- orthorhombic CaF6H2Ni [Pmmn, orthorhombic]: ML-r²SCAN+U effective mass of electrons 27.7 m0
- orthorhombic B3H5NO2SZn [P2_12_12_1, orthorhombic], pair of N_O and O_N antisite defects, charge: 0: ML-r²SCAN+rVV10 formation energy of a close antisite pair 0.62 eV
- (Ba,La)Ox-inserted amorphous SiO2/HfO2 (inserted cations: 50% Ba, 50% La): ML-r²SCAN (remark: a learned potential made the glass; this method failed a lab check; the HfO2 is largely crystalline) threshold-voltage change (ΔVTH) -1.063 V
- amorphous As23Te38Se39: ML-r²SCAN with HSE06's shift (remark: a learned potential made the glass; this method failed a lab check) predicted band gap energy by the Tauc method 0.90 eV
- monoclinic Ag3AlTe3 [P2_1/c, monoclinic]: ML-r²SCAN electronic contribution to the dielectric constant from r2SCAN 9.3
- amorphous Sb22In11Ge10Te57: ML-r²SCAN (remark: a learned potential made the glass) static dielectric constant 36.9
- InP/In0.625Ga0.375As interface, coherently strained to (001)-oriented Al0.5625Ga0.4375P: ML-HSE06 + SOC (remark: this method failed a lab check) band offset CBM(In0.625Ga0.375As) − CBM(InP) -0.21 eV
- Hf4Mg6FeSi2B18 [P4mm]: ML-r²SCAN formation energy per atom -0.49 eV atom⁻¹
- Zn on top of diamond(111): ML-r²SCAN with HSE06 band edges (remark: this method failed a lab check) barrier height ΦBn 4.24 eV
- Pt5Ga3 on top of Ge(001): ML-r²SCAN with HSE06 band edges (remark: this method failed a lab check) barrier height ΦBn 0.65 eV
- Sc3Ti7Ni6SnPd6 [P-42m]: ML-r²SCAN bulk modulus B0 150 GPa
- film of Ag2GeO3(001) on AgAlSe2(101): ML-r²SCAN+rVV10 (remark: this method failed a lab check) work of interfacial separation 1.60 J/m²
- monoclinic Al2CaPt4Sn2 [P2/m, monoclinic]: ML-r²SCAN formation energy per atom -0.87 eV atom⁻¹
- monoclinic lithium metagermanate [C2/c, monoclinic]: ML-r²SCAN static k value 15.0
- spinel magnesium orthogermanate, substitutional carbon on the oxygen site (C_O), in the growth that favours it most: ML-r²SCAN with HSE06 band edges (remark: further charges may be stable) formation energy for EF in the middle of the band gap 5.41 eV
- (B,Mo)Ox-inserted amorphous SiO2/HfO2 (inserted cations: 50% B, 50% Mo): ML-r²SCAN (remark: a learned potential made the glass; this method failed a lab check; the HfO2 is largely crystalline) threshold-voltage change (ΔVTH) -0.224 V